# Surrogate-model predictions for real and hypothetical materials (not simulated directly)

ML-r2SCAN predicts that ZnInAsS (P21/c) (at 300 K) has a κ_L (isotopically pure) of 8 W/(m K).